| Compound | Symmetry | Case | Theory | Antisite pair formation energy (nearby sites) [eV] |
|---|---|---|---|---|
| La4Mg7Ge6 | C2/m | La and Mg on each other's sites, charge: 0 | ML-r²SCAN | 2.0 |
| Mg3Lu4Sc9 | R3 | paired Mg-on-Lu and Lu-on-Mg antisites, charge: 0 | ML-r²SCAN | 0.0 |
| SnAs2 | Pbam | paired Sn-on-As and As-on-Sn antisites, charge: 0 | ML-r2SCAN+rVV10 | 1.0 |
| CaAu3Ge | P4/nmm | Au and Ge on each other's sites, charge: 0 | ML-r²SCAN | 0.4 |
| P2S3 | R-3m | paired P-on-S and S-on-P antisites, charge: 0 | ML-r2SCAN+rVV10 | 1.8 |
| HfTaB3 | Cmcm | paired Hf-on-Ta and Ta-on-Hf antisites, charge: 0 | ML-r2SCAN+rVV10 | 0.4 |
| HfRuZn11 | C2/m | Zn and Ru on each other's sites, charge: 0 | ML-r²SCAN | 0.7 |
| Ag4CdP12 | Pbcn | Cd and Ag on each other's sites, charge: 0 | ML-r²SCAN | 0.3 |
| Sr2Bi2O2S3 | C2/m | paired Bi-on-Sr and Sr-on-Bi antisites, charge: 0 | ML-r2SCAN+rVV10 | 0.6 |
| Sn4SbTe3 | R-3m | paired Sn-on-Te and Te-on-Sn antisites, charge: 0 | ML-r2SCAN+rVV10 | 0.6 |
| Fe3Ni | Pm-3m | paired Fe-on-Ni and Ni-on-Fe antisites, charge: 0 | ML-r²SCAN | 0.1 |
| Mg3Si2O5Cl4 | P31m | paired Cl-on-Si and Si-on-Cl antisites, charge: 0 | ML-r²SCAN | 8.7 |
| MnHg8As7P8 | Cm | Mn and As on each other's sites, charge: 0 | ML-r2SCAN+rVV10 | 1.0 |
| ThAuIn | P63/mmc | paired Au-on-In and In-on-Au antisites, charge: 0 | ML-r²SCAN | 0.5 |
| Sr4FeOsO8 | Cmmm | Sr and Fe on each other's sites, charge: 0 | ML-r2SCAN+U | 3.7 |
| CaAl3Zn3Au10 | Fmmm | paired Au-on-Zn and Zn-on-Au antisites, charge: 0 | ML-r²SCAN | 0.1 |
| YMgInSn | Pmmm | Sn and Y on each other's sites, charge: 0 | ML-r²SCAN | 2.2 |
| SrLa2Bi9 | P4/mmm | paired La-on-Sr and Sr-on-La antisites, charge: 0 | ML-r2SCAN+rVV10 | -0.1 |
| Be3CrN4 | Pmn21 | paired Be-on-N and N-on-Be antisites, charge: 0 | ML-r²SCAN | 7.2 |
| YCrRh4Ge2 | R-3m | Rh and Ge on each other's sites, charge: 0 | ML-r²SCAN | 1.6 |
| ordered La3IrTe1.5Se0.5 | C2/m | paired La-on-Se and Se-on-La antisites, charge: 0 | ML-r²SCAN | 4.5 |
| Ba2Rh2Sb3 | C2/m | paired Sb-on-Rh and Rh-on-Sb antisites, charge: 0 | ML-r²SCAN | 2.1 |
| BaAu2Al3 | C2/m | Al and Au on each other's sites, charge: 0 | ML-r²SCAN | 0.5 |
| LaAlO3 | R-3c | Al and La on each other's sites, charge: 0 | ML-r²SCAN | 8.6 |